{"compound": "HfO4Ti", "space_group": "I-42m", "system": "at 300 K", "method": "ML-r²SCAN", "κ_L (isotopically pure) [W m⁻¹ K⁻¹]": 5.1}